According to ML-r2SCAN+rVV10, rhombohedral La3Sm3Y2O12 [R-3, rhombohedral] (at T = 300 K) has a lattice thermal conductivity (c) of 4.1 W/(m K).